A fitted model's guesses (not calculations)

ML-r2SCAN+rVV10 run on AuYNi₂ in R3m finished: charge-current spin polarization Pj = 16 %